Neural-network predictions.

Hf12ScZn3Pd6Pt2 in P-4m2 by ML-DFT (r2SCAN) -> plasma frequency 3.12 eV
Zr2FeAg in P4/mmm by ML-DFT (r2SCAN) -> plasma frequency 4.16 eV